Machine-learning estimates, not calculations

[ML-predicted r2SCAN+rVV10] HfN(100)/BaTiF6(10-10) (remark: this method failed a lab check: work of separation): W_sep = 1.37 J/m²
[ML-predicted r2SCAN+rVV10] Ir(111) on SiO2(111) (α-cristobalite structure) (remark: this method failed a lab check: a work of adhesion's change between two substrates): W_sep = 0.77 J/m²
[ML-predicted r2SCAN+rVV10] BaO(100)/BiCuS2(001): W_sep = 0.64 J/m²
[ML-predicted r2SCAN+rVV10] MgAg(110)/K2PtCl6(110) (remark: this method failed a lab check: work of separation): W_sep = 0.76 J/m²
[ML-predicted r2SCAN+rVV10] I41md NbP(103) on P42/mnm MgF2(100) (remark: this method failed a lab check: work of separation): W_sep = 0.3 J/m²
[ML-predicted r2SCAN+rVV10] YB2(10-10)/GaP(111)A (remark: this method failed a lab check: work of separation): W_sep = 2.86 J/m²
[ML-predicted r2SCAN+rVV10] Pt3Si(10-1)/ThTe(110): W_sep = 3.41 J/m²
[ML-predicted r2SCAN+rVV10] Cr3C(011)/CaWO4(001) (remark: this method failed a lab check: work of separation): W_sep = 1.89 J/m²